Estimates, from a fitted model

Each compound, then its ML-estimated thermal expansion coefficient [×10⁻⁶ K⁻¹]
Co0.18Ni0.82O = 11
Ca6Ti3H4O14 = 10
Sc3Sb2 [Pnma, orthorhombic] = 13
HoCd3 [Cmcm, orthorhombic] = 18
EuMg2H6 = 15
Li0.94Ti0.6Zn0.4O2 = 16
thallium trichloride (TlCl3) = 32
La2Sn2Se7 = 14